Calculated results with some random noise added

Within approximate HSE06, C on Si's site next to interstitial C in 4H-SiC in P63mc is found to have a binding energy (positive if they attract) (between neutral defects) of 3.56 eV.

O-site N paired with Sn-site In in rutile SnO$_{2}$ in #136 was studied in approximate HSE06 (remark: In_Sn–N_O(+4) may not be converged; N_O(+5) can rearrange into a lower defect; N_O(+5) may not be converged; the host may rearrange around N_O(+5)), where its binding energy (positive if they attract) (Fermi level at the valence band's top) equals 2.61 eV.